Ba3Sr4Y3Pt2 (Fmm2), (111) surface by ML-r2SCAN => surface energy γ 0.42 J m⁻²
(001)-oriented Ba2MgSe3 surface (Pnma) by ML-r2SCAN+rVV10 => surface energy γ 0.59 J m⁻²
(100)-oriented Sr4Ce3PbO12 surface (P21) by ML-r2SCAN => surface energy γ 0.97 J m⁻²
(10-10)-oriented Mg2Zr7 surface (R-3m) by ML-r2SCAN => surface energy γ 1.59 J m⁻²